ML estimates for real and hypothetical materials (not calculations)

When a (110)-oriented surface of cubic Li3Pt3Bi2 (I213) is calculated with ML-r2SCAN, the DFT-r2SCAN adsorption energy of atomic hydrogen is -0.5 eV. We ran ML-r2SCAN with HSE06's shift on 87BaO-13La2O3 glass (mol%) (remark: a learned potential made the glass; this method failed a lab check) and found that its estimated Tauc gap is 3.7 eV. When sodium(110) in contact with calcium tungstate (001) is calculated with ML-r2SCAN+rVV10 (remark: this method failed a lab check), the work of separation (WoS) is 0.5 J/m2. When 1L-GaS supported on lead(110) is calculated with ML-r2SCAN+rVV10 with HSE06 band edges (remark: this method failed a lab check), the electron injection barrier is 0.4 eV.